Datasheet — monoclinic KNbTe3 [No. 14]
ML-estimated volume per atom ........ 31.9 Å³

entry: Ir7Pt3 | ML-estimated atomic volume | 14.6 Å^3

yeah TcLa3O8 has an ML-estimated atomic volume Ω of 14.67 Å³

As12Mo: ML-estimated volume per atom = 20.4 Å³

ZnAu1.84Bi0.16F8 — ML-estimated mean atomic volume: 14.66 Å³

Si0.9Ge0.1Hg4S6 possesses an ML-estimated volume per atom of 23.2 Å³.

The room-temperature ML-estimated volume per atom V₀ of P11H8ClNO3 comes to 15.5 Å³ per atom.

The ML-estimated volume per atom of monoclinic Pb0.91Sr0.09Zr0.55Ti0.45O3 (space group No. 8) lies near 13.95 Å³.